Compound  Symmetry  System  Functional  Remark  Result
Ba14Ni3Au7Se11  R-3m, no. 166  -  ML-r2SCAN  -  atomization energy per atom 4.2 eV atom⁻¹
Sn3Ir2Te3  R-3  -  ML-DD-r2SCANH with spin-orbit coupling  -  difference between the lowest direct and fundamental band gaps (E_dir − Eg) in DD-r2SCANH 0.00 eV
InAl3P4  P-43m  Ni on In's site  ML-r2SCAN with HSE06 band edges  further charges may be stable  donor level (+1/0) below Ec 2.3 eV
Na2CeF6  P321, no. 150  -  ML-r2SCAN shifted to the HSE06 gap  -  constringence 28
Ta4Nb5Pt2  C2/m, no. 12  -  ML-r2SCAN  -  visible transmittance T_vis at a film thickness of 10 nm 16 %
I41md NbP(001) on Im-3m W(110)  -  -  ML-r2SCAN+rVV10  -  contact potential difference Φ(NbP) − Φ(W) -0.7 eV
magnesium selenide  P6_3/mmc, no. 194  -  ML-r2SCAN  -  total infrared absorption intensity 900 km/mol
AgZr4S8  R-3m  -  ML-r2SCAN  -  atomization energy per atom 5.4 eV atom⁻¹
TmY2O3BrCl2  P-3m1, no. 164  -  ML-r2SCAN  4f moments left out  net magnetic moment μ 0.00 μB per atom
cubic Rh (100) grown on tetragonal Pb2ZrTiO6 (110) [perovskite (100)]  -  -  ML-r2SCAN+rVV10  -  dipole-induced potential shift at the interface 1.2 eV
Na5Co2Se4Cl  I4mm, no. 107  -  ML-r2SCAN  -  volume 23 Å³/atom
HgSb4N2H4Cl2  C2/m  -  ML-r2SCAN+rVV10 and r2SCAN  -  electron polaron stabilization energy 35 meV